Estimated by a model fitted to DFT

Ca on Hf's site next to Si on Hf's site in HfO2 (space group Pca21) was studied in estimated HSE06, where its pair binding energy for Fermi level at the host's own trapped hole's level (> 0 is attractive) equals 0.74 eV. Within ML-HSE06, Ba on Ga's site next to Ti on Ga's site in β-Ga2O3 (space group C2/m) is found to have a pair binding energy for neutral defects (> 0 is attractive) of 3.01 eV. The Mn–Ti complex (Mn_i–Ti_Al) in wurtzite aluminum nitride (space group P6_3mc) was studied in ML-estimated HSE06 (remark: shallow levels aren't counted), where its (+1/+2) level relative to the valence band maximum equals 2.4 eV. The Cu–Sb complex (Cu_i–Sb_In) in cubic indium(III) phosphide (space group F-43m) was studied in estimated HSE06 (remark: shallow levels aren't counted), where its (+1/+2) level relative to the valence band maximum equals 1.1 eV. Within ML-estimated HSE06, F on O's site next to S on O's site in rutile TiO2 (space group P42/mnm) (remark: shallow levels aren't counted) is found to have a (0/+1) level relative to the valence band maximum of 3.16 eV. Diffusion of interstitial vanadium in diamond-cubic silicon (q=+1) was studied in estimated HSE06, where its migration barrier equals 1.16 eV. Within ML-estimated HSE06, the Fe–Se complex (Fe_i–Se_Ge) in germanium-I is found to have a pair binding energy for neutral defects (> 0 is attractive) of 0.21 eV. Within estimated HSE06, Al on Si's site next to Zn on Si's site in beta-Si3N4 (space group P63/m) is found to have a pair binding energy for p-type limit, EF = Ev (> 0 is attractive) of 0.4 eV. Within estimated HSE06, diffusion of interstitial Sn in rhombohedral lithium tantalate (q=+4) is found to have a migration barrier of 3.09 eV. Within ML-estimated HSE06, H at an interstitial site next to vanadium replacing C in 4H-silicon carbide (space group P6_3mc) is found to have a pair binding energy for vanadium_C[0] + H_i[-1] ⇌ (vanadium_C-H_i)[-1] (> 0 is attractive) of 0.95 eV. Within ML-estimated HSE06, the Te–Ca complex (Te_As–Ca_Ga) in zincblende gallium(III) arsenide (space group F-43m) is found to have a pair binding energy for Ca_Ga[-1] + Te_As[+1] ⇌ (Ca_Ga-Te_As)[0] (> 0 is attractive) of 0.43 eV. The Ni–Mg complex (Ni_i–Mg_Zn) in wurtzite zinc(II) oxide (space group P6_3mc) was studied in estimated HSE06, where its pair binding energy for Mg_Zn[0] + Ni_i[0] ⇌ (Mg_Zn-Ni_i)[0] (> 0 is attractive) equals 0.03 eV.